At the ML-HSE06+SOC level, the MgS0.5Se0.4375Te0.0625/AlAs0.625P0.25Sb0.125 heterojunction on a (001) InP substrate (remark: this method failed a lab check) shows a barrier height for holes going from MgS0.5Se0.4375Te0.0625 to AlAs0.625P0.25Sb0.125 of -1.5 eV. At the ML-r²SCAN+rVV10 level, amorphous Hf70Ti15Zr10Sb5 oxide (remark: a learned potential made the glass) shows a density ρ of 8.2 g cm⁻³. According to ML-r²SCAN+rVV10, amorphous Zr-Sr-Sc-O-N (cation ratio Zr:Sr:Sc = 85:12:3, N/(N+O) = 0.59) (remark: a learned potential made the glass) has a modulus of elasticity of 129 GPa. At the ML-r²SCAN+rVV10 level, a (01-11) slab of Li2Ni4O5 (P-3m1, No. 164) shows an IP of 4.3 eV.